Among its properties, La₈Ge₅ has an ML-estimated formation enthalpy of -0.8 eV per atom.